Estimates, from a fitted model

For each compound: ML-estimated Debye temperature Θ_D [K]; ML-estimated ΔH_f [eV/atom]; ML-estimated highest optical phonon frequency [cm⁻¹]; ML-estimated bulk modulus [gigapascals]; ML-estimated melting temperature [kelvin]
Ga-Fe-Mn compound Ga0.5Fe2.5Mn (Pm-3m) 408, -0.09, 310, 132, 1435
LaSbSeSO 223, -1.87, 500, 54, 1315
Nb-Ru-Sn compound NbRuSn 290, -0.30, 250, 168, 1656
Yb-Al-Pd compound YbAl2Pd2 241, -0.88, 310, 112, 1482
europium copper fluoride EuCu2F2 266, -2.11, 310, 69, 1246
V-Zr compound V0.9Zr0.1 (Im-3m) 345, -0.05, 300, 149, 1965
La-Ho compound La0.5Ho0.5 157, -0.05, 120, 35.0, 1350
Ba0.92Pt4Sb10.5Sn1.5 215, -0.49, 190, 88, 1157
molybdenum niobium telluride Mo0.14Nb0.86Te2 193, -0.48, 270, 47.9, 1510
AlPd5P 341, -0.67, 350, 166, 1536
Al-Pb compound AlPb4 (P4/nbm) 114, -0.01, 180, 41.4, 548
praseodymium cobalt antimonide PrCo4Sb12 297, -0.27, 250, 91, 1220
HfPd2Mg 228, -0.76, 240, 129, 1682
lanthanum ruthenium antimonide LaRuSb 238, -0.79, 220, 94, 1820
Ce-Mg compound CeMg2 244, -0.12, 240, 37.7, 1048
copper vanadium tantalum sulfide Cu0.03V0.15Ta0.85S2 261, -1.16, 420, 60, 1520